Surrogate-model predictions

Task: estimate the ML-HSE06 result for a complex of N in place of one O atom and a F atom at an interstitial site in HfZrO4 (space group Pc) (an ordered alloy).
Answer: pair binding energy for a Fermi level at the conduction band's bottom 0.01 eV

Q: What does ML-predicted HSE06 give for the Mo-on-W substitution next to Mo on the W sublattice in bulk 2H-WS2?
A: The binding energy for Mo_W(0) + Mo_W(0) → Mo_W–Mo_W(0) is -0.17 eV.

Q: What does surrogate HSE06 give for one Fe atom in an interstitial position directly beside the Al monovacancy in corundum (Al2O3)?
A: The charge-neutral pair binding energy is 9.39 eV.

Task: estimate the ML-predicted HSE06 result for a nearest-neighbor pair of a gallium atom at an interstitial site and the nitrogen vacancy in wurtzite GaN (space group P63mc).
Answer: binding energy in the neutral charge state 3.39 eV

Task: estimate the ML-predicted HSE06 result for the Cl_O-Fe_Zn pair in wurtzite ZnO.
Answer: binding energy when E_F lies at mid-gap -0.44 eV

Task: estimate the ML-estimated HSE06 result for interstitial Na paired with one Cu atom in an interstitial position at nearest-neighbour distance in Si-I.
Answer: binding energy (positive if they attract) (Fermi level at the conduction band's bottom) 0.37 eV

Q: What does ML-estimated HSE06 give for interstitial O and the Be-on-Ga substitution on neighbouring sites in zinc-blende GaP (space group F-43m)?
A: The charge-neutral pair binding energy is 0.38 eV.

Task: estimate the ML-predicted HSE06 result for the Ag_Si-Sn_Si pair in β-Si3N4.
Answer: neutral-state association energy 0.17 eV